Task: estimate the ML-r2SCAN meta-GGA result for a neutral Sr vacancy (VSr) in RhSmSr [Pnma] (Sr-rich growth conditions).
Answer: formation energy E_f 1.71 eV

Task: estimate the ML-r2SCAN meta-GGA result for a neutral N vacancy (VN) in Ba₂HfPrN₄ [Cmmm] (N-rich growth conditions).
Answer: formation energy E_f -0.40 eV

Q: What does ML-r2SCAN meta-GGA give for a neutral Fe vacancy in Y2FeIn [P4/mmm] (Fe-rich)?
A: The formation energy E_f is 0.34 eV.

Task: estimate the ML-r2SCAN meta-GGA result for a neutral Ag vacancy in PrAgSn [P63mc] (Ag-rich).
Answer: formation energy E_f 0.84 eV

Q: What does ML-r2SCAN meta-GGA give for a neutral Zr vacancy in Ba2ZrO4 [Pbam] (Zr-rich)?
A: The formation energy E_f is 14.82 eV.

Q: What does ML-r2SCAN meta-GGA give for a neutral Th vacancy (VTh) in CaRh₂Th₂ [P4/mbm] (Th-rich growth conditions)?
A: The formation energy E_f is 2.55 eV.

Q: What does ML-r2SCAN meta-GGA give for a neutral O vacancy (VO) in Ti₂BO [Cmcm] (O-rich growth conditions)?
A: The formation energy E_f is 5.51 eV.

Q: What does ML-r2SCAN meta-GGA give for a neutral Pd vacancy (VPd) in Pd₂Gd [Fd-3m] (Pd-rich growth conditions)?
A: The formation energy E_f is 2.09 eV.

Task: estimate the ML-r2SCAN+rVV10 result for a neutral Ag vacancy (VAg) in Pd₂AgSeS₂ [C2/m] (Ag-rich growth conditions).
Answer: formation energy E_f 0.86 eV

Q: What does ML-r2SCAN+rVV10 give for a neutral Se vacancy in AgAlHfSe4 [I-4] (Se-rich)?
A: The formation energy E_f is 3.20 eV.

Task: estimate the ML-r2SCAN meta-GGA result for a neutral Y vacancy in Y3TiNb4N8 [Pnma] (Y-rich).
Answer: formation energy E_f 3.53 eV

Task: estimate the ML-r2SCAN+rVV10 result for a neutral Te vacancy in Ca3SnTe4 [Pm-3m] (Te-rich).
Answer: formation energy E_f 3.54 eV

Task: estimate the ML-r2SCAN meta-GGA result for a neutral Si vacancy in Sm2LuSi6N11 [P4bm] (Si-rich).
Answer: formation energy E_f 8.37 eV

Task: estimate the ML-r2SCAN meta-GGA result for a neutral Sr vacancy in Sr2RuO5 [C2] (Sr-rich).
Answer: formation energy E_f 7.45 eV

Task: estimate the ML-r2SCAN meta-GGA result for a neutral O vacancy in ZrTi2O2 [Cmmm] (O-rich).
Answer: formation energy E_f 5.96 eV

Q: What does ML-r2SCAN meta-GGA give for a neutral F vacancy in Sr3Al2F12 [Pnnm] (F-rich)?
A: The formation energy E_f is 6.57 eV.

Task: estimate the ML-r2SCAN meta-GGA result for a neutral Zr vacancy (VZr) in NbZr₂GaO₈ [I-42m] (Zr-rich growth conditions).
Answer: formation energy E_f 15.50 eV

Q: What does ML-r2SCAN meta-GGA give for a neutral Se vacancy (VSe) in Pd₃K₂Se₄ [Fddd] (Se-rich growth conditions)?
A: The formation energy E_f is 2.12 eV.

Q: What does ML-r2SCAN meta-GGA give for a neutral As vacancy in Fe3AsN [I4/mcm] (As-rich)?
A: The formation energy E_f is 1.51 eV.

Q: What does ML-r2SCAN meta-GGA give for a neutral Al vacancy in Au6AlSi [I-42m] (Al-rich)?
A: The formation energy E_f is 1.07 eV.

Task: estimate the ML-DFT-LDA result for a neutral Sn vacancy (VSn) in SnPtAl [F-43m] (Sn-rich growth conditions).
Answer: formation energy E_f 2.27 eV

Task: estimate the ML-r2SCAN meta-GGA result for a neutral B vacancy in Y3Co7B2 [R-3m] (B-rich).
Answer: formation energy E_f 1.84 eV

Q: What does ML-r2SCAN meta-GGA give for a neutral O vacancy in LaFeGe2O7 [P3221] (O-rich)?
A: The formation energy E_f is 3.35 eV.

Q: What does ML-r2SCAN meta-GGA give for a neutral Au vacancy (VAu) in Au₂W [P2₁/m] (Au-rich growth conditions)?
A: The formation energy E_f is 0.81 eV.